Rough figures, taken from calculations and perturbed at random.

Going by approximate hybrid DFT (HSE06), the (7+/5+) CTL above the VBM for the (Ta_Hf–C_O) defect complex in HfO₂ (Pca2₁, orthorhombic) (remark: C_O–Ta_Hf(+7) may not be converged; the host may rearrange around C_O–Ta_Hf(+5)) should be 1.5 eV.
For a system consisting of the (Li_Zn–Li_Zn) defect complex in InGaZnO₄ (P2/m, monoclinic, an ordered alloy) (remark: the host may rearrange around Li_Zn–Li_Zn(0)), the approximate hybrid DFT (HSE06) (0/-) CTL above the VBM is 0.5 eV.
This section concerns the (Hᵢ–Si_B) defect complex in cubic BN, whose (2+/0) CTL above the VBM in approximate PBE0 is about 2.93 eV.
Estimated (+/0) CTL above the VBM for the (Mn_Ga–C_N) defect complex in GaN (approximate DFT (r2SCAN)): 0.7 eV.
Approximate PBE0 | the (C_O–C_O) defect complex in beta-Ga₂O₃ (C2/m, monoclinic) | (+/-) CTL above the VBM | about 3.72 eV
In the case of the (Fᵢ–Ga_In) defect complex in cubic In₂O₃ (remark: Ga_In–F_i(+1) can rearrange into a lower defect; Ga_In–F_i(+1) is lower with its parts further apart; Ga_In–F_i can rearrange into a lower defect), the (+/0) CTL above the VBM from approximate PBE0 is 1.30 eV.
The short answer is that the approximate hybrid DFT (HSE06) (2+/+) CTL above the VBM for the (P_Si–Mg_Si) defect complex in α-quartz SiO₂ (remark: the host may rearrange around Mg_Si–P_Si(+2); the host may rearrange around Mg_Si–P_Si(+1)) is 0.87 eV.
Next is the (V_La–Ca_La) defect complex in rhombohedral LaAlO₃ (R-3c, rhombohedral) (remark: the host may rearrange around Ca_La–v_La(+1); a lower state of Ca_La–v_La(+1) may be missing; the host may rearrange around Ca_La–v_La(0)), where approximate hybrid DFT (HSE06) puts the (+/0) CTL above the VBM at 0.15 eV.
Result for a Be_Al center in α-Al₂O₃ (R-3c, rhombohedral), approximate hybrid DFT (HSE06) level, (0/-) CTL above the VBM: about 0.60 eV.
Our approximate DFT (r2SCAN) estimate of the (0/-) CTL above the VBM for the (Ti_Hf–S_O) defect complex in monoclinic HfO₂ is about 3.53 eV.
The predicted (2-/3-) CTL above the VBM for the (N_Ge–C_Ge) defect complex in Ge, using approximate DFT (r2SCAN), is about 0.30 eV.
We consider Ba on Hf's site next to F on O's site in monoclinic HfO2 (P21/c), for which the approximate PBE0 (-/3-) CTL above the VBM is 6.20 eV.
